Estimates, from a fitted model

Columns: ML-estimated volume per atom V₀ [Å³]; ML-estimated thermal conductivity [W/(m K)]; ML-estimated modulus of compression [GPa]; ML-estimated highest Raman-active frequency [cm-1]; ML-estimated Debye θ [K]
MgBrF 18.7 3.8 39.6 461 310
CsMo3F3Cl4 23 1.2 19.4 526 170
Rb2Si3HfO9 14.7 2.1 75 1084 450
CsPrCdS3 29 0.9 28.3 306 190
Ba3Tb2Sb4S16 26 0.74 32.7 399 220
V2Tl5P3O15 15.9 1.3 34.7 1217 230
VCuF7 13.2 1.6 15.9 798 270
K2RbF4 19.7 1.1 25.6 334 230
CeCuP2 18.4 5.6 98 312 330
MnAsTe 23 3.7 37.4 236 220
CaCu3Sb2O 18.0 17 70 369 210
VHf5NH3I2Cl2 17.5 2.1 64 1181 220
NaPb2C2O6F 13.3 0.9 60 1483 280
RbRe3S4Br2 25 1.6 18.5 465 140
B7P2H7IBrN2 14.3 2.9 17.0 2914 260
Rb23Sn9Au12 39 0.61 14.8 163 110